# Values estimated by a neural network for possibly hypothetical materials

We ran ML-DFT-HSE06 on Sr$_3$HfTi$_2$O$_9$(10$\bar{1}$2) surface (space group P$\bar{3}$m1, #164) (from the bulk band edges) and found that its ionization potential (IP) is 7.10 eV.
When LaAlO(101) surface (space group P4/nmm, #129) is calculated with ML-DFT-r2SCAN, the r²SCAN adsorption energy of O is -2.43 eV.
When Pm$\bar{3}$m NdCd(100) on an I$\bar{4}$ CZTS(001) substrate, lattice match 3 is calculated with ML-r²SCAN+rVV10 (remark: this method failed a lab check), the interface separation energy is 3.79 J/m2.
We ran ML-r²SCAN+rVV10 on osmium(0001) on cobalt monosilicide (001) (remark: this method failed a lab check) and found that its work of interfacial separation per unit area is 4.36 J/m2.
When BaZnAsCl (space group R$\bar{3}$m, #166) is calculated with ML-r²SCAN+rVV10, the heat of formation is -1.59 eV atom⁻¹.
When La$_4$Pa$_2$Pb$_2$SO$_5$ (space group I4mm, #107) is calculated with ML-DFT-r2SCAN, the estimated energy band gap is 0.00 eV.
When HfTiSi2 (space group Pmc21) is calculated with ML-DFT-r2SCAN, the heat of formation is -0.82 eV atom⁻¹.
When Rh$_{17}$Se$_{15}$(111) surface (space group Pm$\bar{3}$m, #221) is calculated with ML-DFT-r2SCAN, the E$_{surf}$ is 1.01 J/m2.
We ran ML-G0W0 with spin-orbit coupling on CsRbPu$_2$ZnHgSe$_6$ (space group P$\bar{1}$, #2) and found that its estimated energy band gap is 1.94 eV.
When a vacant As site (Va$_\text{As}$) in BaZn$_2$As$_2$ (space group P$\bar{3}$m1, #164) (at the chemical potential limit most favorable to the defect) is calculated with ML-r²SCAN with HSE06 band edges (remark: further charges may be stable), the defect formation enthalpy with the Fermi energy at midgap is 1.76 eV.
When a Zn$_x$Cd$_{1-x}$Se (x = 0.375)/Cd$_{0.625}$Mg$_{0.375}$S$_{0.6875}$Se$_{0.3125}$ heterostructure on ZnTe(001) is calculated with ML-HSE06 + SOC (remark: this method failed a lab check), the CBO (second layer relative to the first layer) is 0.31 eV.
We ran ML-r²SCAN, quasi-harmonic to first order on Y$_4$Sb$_3$O (space group I$\bar{4}$2d, #122) and found that its direction-averaged linear expansion coefficient α$_L$(300 K) computed with the r2SCAN functional is 11.7 10⁻⁶/K.